Estimates for ideal, clean interfaces

Crystal  Functional  Remark  Work of interfacial separation [J m⁻²]
Li(110)/LaCuO2(11-20) interface  ML-r²SCAN+rVV10  this method failed a lab check: work of separation  0.99